Formula & Symmetry & Theory & Remark & Result \\
\hline
YRhP & P6$_{3}$/mmc, no. 194 & ML-r2SCAN & probably metallic, and in good metals electrons carry most of the heat & theoretical minimum κ$_{L}$ 0.86 W/(m K) \\
MnFeIrO$_{4}$ & P4$_{1}$22, no. 91 & ML-r²SCAN+U & - & B/G ratio 3.41 \\